ML estimates for real and hypothetical materials (not calculations)

## Ba3In4W6N10 (P63/mcm)
ML-DFT-r2SCAN results
plasma frequency: 2.62 eV